# Values estimated by a neural network for possibly hypothetical materials (not simulated directly)

KZnSn2F10·2H2O (C2/m), (101) surface | ML-r²SCAN | E_surf 0.19 J/m^2
Au(111) on YOF(0001) (rhombohedral oxyfluoride structure) | ML-r2SCAN+rVV10 (remark: this method failed a lab check) | interfacial cleavage energy 0.44 J/m^2
amorphous P58Ni42 | ML-r²SCAN (remark: a learned potential made the glass) | ΔE_form -0.18 eV atom⁻¹
amorphous Sb55Ge45 oxide | ML-r2SCAN+rVV10 (remark: a learned potential made the glass) | density 4.97 g/cm^3